Estimates for ideal, clean interfaces

Formula	Theory	Remark	Ideal work of separation [J/m²]
Cu (111) with a Ru2B3 (10-11) overlayer	ML-r2SCAN+rVV10	-	3.68
interface between Ca (001) and Ta2B (101)	ML-r2SCAN+rVV10	this method has passed no lab check, and failed one on pairs that react	2.36
LaSb (100) with a TaB (010) overlayer	ML-r2SCAN+rVV10	-	3.1
Mg (0001) with a Ta2C (01-11) overlayer	ML-r2SCAN+rVV10	-	2.6
ZnCr2O4 (111) with a Cr2AlC (0001) overlayer	ML-r2SCAN+rVV10	this method failed a lab check: work of separation	2.55
SrSiO3 (11-1) with a SrO (100) overlayer	ML-r2SCAN+rVV10	-	0.48
Ibam SiS2(010) on Fm-3m LiCl(100)	ML-r2SCAN+rVV10	-	0.16
BaTe2 (112) with a BiOBr (001) overlayer	ML-r2SCAN+rVV10	-	0.34
P63mc Ru7B3(10-10) on I4122 CdAs2(110)	ML-r2SCAN+rVV10	this method failed a lab check: work of separation	2.18
Cu2HgSiTe4 (001) with a WB (001) overlayer	ML-r2SCAN+rVV10	this method failed a lab check: work of separation	1.34
Pt (111) with a ScRh3 (110) overlayer	ML-r2SCAN+rVV10	-	4.12
CrGeTe3 (0001) with a ZrSiSe (001) overlayer	ML-r2SCAN+rVV10	this method failed a lab check: work of separation	0.3
Cmcm Pd3Te2(021) on Fd-3m Si(111)	ML-r2SCAN+rVV10	this method failed a lab check: work of separation	2.53
I4/mcm Hf2Ge(112) on P213 CoSi(111)	ML-r2SCAN+rVV10	-	4.22
B6O (01-12) with a HfSi (210) overlayer	ML-r2SCAN+rVV10	this method failed a lab check: work of separation	3.38
NiMnSb (110) with a TaAs2 (20-1) overlayer	ML-r2SCAN+rVV10	-	1.97
VFeSb (110) with a SiO2 (100) [P41212] overlayer	ML-r2SCAN+rVV10	-	2.14
interface between Pb (001) and TiSi (001)	ML-r2SCAN+rVV10	this method has passed no lab check, and failed one on pairs that react	1.35
SiC (110) [F-43m] with a TiRe (100) overlayer	ML-r2SCAN+rVV10	this method failed a lab check: work of separation	5.1
Ba2Nb5O9 (001) with a Pt2Si (100) overlayer	ML-r2SCAN+rVV10	-	1.69
CuCrO2 (1-102) with a FePt (001) overlayer	ML-r2SCAN+rVV10	this method failed a lab check: work of separation	2.14
PtS (101) with a CuInO2 (01-12) overlayer	ML-r2SCAN+rVV10	-	0.95
Tm2O2S (0001) with a NbRh3 (100) overlayer	ML-r2SCAN+rVV10	this method failed a lab check: work of separation	2.39
P4/mmm NbRu(101) on I4/mmm NbPd3(001)	ML-r2SCAN+rVV10	-	4.54